# Properties predicted by machine learning for real and hypothetical materials (not simulated directly)

When the (102) face of GaN4NaSn2 in I-42m is calculated with ML-DFT (r2SCAN), the r2SCAN-calculated adsorption energy E_ads for NH3 is -1.4 eV.
When Al3Sc(111) in contact with SiO2(111) (α-cristobalite structure) is calculated with ML-r2SCAN+rVV10 with HSE06 band edges, the Schottky barrier to the conduction band is 4.0 eV.
We ran ML-DFT (r2SCAN) on the neutral point defect V_{Mo} in B4MoRu in Pmma (Mo-rich limit) and found that its defect formation energy is 3.7 eV.
When Ge–Sb–S glass (6 at.% Ge, 6 at.% Sb and 88 at.% S) is calculated with an ML model of a learned potential, the ρ is 2.4 g/cm3.
We ran ML-hybrid DFT (HSE06) on the point defect W_{Hf} in HfO4Zn2 in Pmn2_1 (remark: further charges may be stable) and found that its trap level E_t − E_v (0/+) is 3.2 eV.
We ran ML-hybrid DFT (HSE06) on aluminium orthoborate (AlBO3) in C2/c and found that its estimated band gap is 8.5 eV.
We ran ML-DFT (r2SCAN) on Zn3Si3Ag2As6 in C2 and found that its conduction-band effective mass is 0.19 mₑ.
We ran ML-r2SCAN with hybrid band edges on Ge covered by a-Al0.9Hf0.1O1.55 (remark: a learned potential made the glass; this method failed a lab check) and found that its barrier height for electrons going from Ge to Al0.9Hf0.1O1.55 is 2.9 eV.
We ran ML-r2SCAN+rVV10 on AlMnScSe4 in P3m1 (remark: without LO-TO splitting) and found that its highest optical phonon frequency at Γ is 405 cm-1.
We ran ML-HSE06+D3 on Ge3Na2Sb2 in P-6 and found that its formation energy from the elements is -0.1 eV/atom.
We ran ML-r2SCAN+D3 on Ga–Al–Sb–Te–S glass (34 at.% Ga, 13 at.% Al, 13 at.% Sb, 6 at.% Te and 34 at.% S) (remark: a learned potential made the glass) and found that its E_form is -0.6 eV/atom.
We ran ML-r2SCAN+rVV10 on Pd(111) in contact with HfGeO4(001) (scheelite type) (remark: this method failed a lab check) and found that its separation work is 1.1 J/m².
We ran ML-DFT (r2SCAN) on amorphous Al61Zn33W6 oxide (remark: a learned potential made the glass) and found that its static dielectric constant is 10.
When the (100) face of RuTi in Pnma is calculated with ML-DFT (r2SCAN), the work function Φ is 3.5 eV.
When monolayer h-BN in contact with AuAl2(111) is calculated with ML-r2SCAN+rVV10 with HSE06 band edges (remark: this method failed a lab check), the Schottky barrier to the conduction band is 2.4 eV.
When NbHfTeOx glass (Nb:Hf:Te = 61:34:5) is calculated with ML-DFT (r2SCAN) (remark: a learned potential made the glass), the static dielectric constant is 20.